Values estimated by a neural network for real and hypothetical materials.

At the ML-r2SCAN + SOC level, triclinic AlNbMoO7 (P-1, #2) shows a SOC-induced spin-splitting parameter α (conduction band) of 0.000 eV Å. According to ML-r2SCAN + SOC, triclinic CsAu2SnTeSb3 (P1, #1) has a SOC-induced spin-splitting parameter α (conduction band) of 0.679 eV Å. According to ML-r2SCAN + SOC, NiRh4O7 (C2/c) has a SOC-induced spin-splitting parameter α (conduction band) of 0.000 eV Å. At the ML-r2SCAN + SOC level, trigonal SrVNO6 (P-31c, #163) shows a SOC-induced spin-splitting parameter α (conduction band) of 0.000 eV Å. According to ML-r2SCAN + SOC, monoclinic K2NaAsO4 (P21/m, #11) has a SOC-induced spin-splitting parameter α (conduction band) of 0.000 eV Å. According to ML-r2SCAN + SOC, Ba3Sc3Ge2Au3S11 (C2/c) has a SOC-induced spin-splitting parameter α (conduction band) of 0.000 eV Å. At the ML-r2SCAN + SOC level, monoclinic NaBiSe2 (C2/c, #15) shows a SOC-induced spin-splitting parameter α (conduction band) of 0.000 eV Å. At the ML-r2SCAN + SOC level, monoclinic NaTaHfO5 (C2/c, #15) shows a SOC-induced spin-splitting parameter α (conduction band) of 0.000 eV Å. According to ML-r2SCAN + SOC, orthorhombic ZnGa2P2S (Cmc21, #36) has a SOC-induced spin-splitting parameter α (conduction band) of 0.075 eV Å. At the ML-r2SCAN + SOC level, rhombohedral PbCdF6 (R-3, #148) shows a SOC-induced spin-splitting parameter α (conduction band) of 0.000 eV Å. According to ML-r2SCAN + SOC, Rb2Fe2Bi6MoO18 (P21/c) has a SOC-induced spin-splitting parameter α (conduction band) of 0.000 eV Å. According to ML-r2SCAN + SOC, triclinic C5H5NIBr (P-1, #2) has a SOC-induced spin-splitting parameter α (conduction band) of 0.000 eV Å. According to ML-r2SCAN + SOC, monoclinic Tl3La2BiS6 (C2/m, #12) has a SOC-induced spin-splitting parameter α (conduction band) of 0.000 eV Å. At the ML-r2SCAN + SOC level, tetragonal Ra3CuOF6 (P42/nmc, #137) shows a SOC-induced spin-splitting parameter α (conduction band) of 0.000 eV Å. According to ML-r2SCAN + SOC, tetragonal Ba2CaHf2O7 (I4/mmm, #139) has a SOC-induced spin-splitting parameter α (conduction band) of 0.000 eV Å. According to ML-r2SCAN + SOC, monoclinic KHP2O6 (C2/c, #15) has a SOC-induced spin-splitting parameter α (conduction band) of 0.000 eV Å.